Estimated by a model fitted to DFT

trigonal Pr2O3(0001) with an orthorhombic Au2O3(010) overlayer by estimated r²SCAN+rVV10 -> work of separation per unit area 2.67 J/m^2
hexagonal TaB2(10-11) with a Mn5Si3-type Y5Si3(10-10) overlayer by estimated r²SCAN+rVV10 -> work of separation per unit area 3.23 J/m^2
P63/mmc Re(10-11) on R-3c Cr2O3(01-12) by estimated r²SCAN+rVV10 (remark: this method failed a lab check: work of separation) -> work of separation per unit area 2.68 J/m^2
cubic BaSnO3(110) with a cubic ScAl3(110) overlayer by estimated r²SCAN+rVV10 (remark: this method failed a lab check: work of separation) -> work of separation per unit area 2.93 J/m^2
tetragonal BaHI(001) with a spinel MgIn2S4(100) overlayer by estimated r²SCAN+rVV10 -> work of separation per unit area 0.23 J/m^2
Im-3m K(110) on Pnma SrZnO2(001) by estimated r²SCAN+rVV10 (remark: this method failed a lab check: work of separation) -> work of separation per unit area 0.68 J/m^2
P42/mnm IrO2(110) on Pm-3m FeRh(100) by estimated r²SCAN+rVV10 -> work of separation per unit area 4.52 J/m^2
cubic Sc3InN(111) with a cubic LaTe(100) overlayer by estimated r²SCAN+rVV10 -> work of separation per unit area 1.4 J/m^2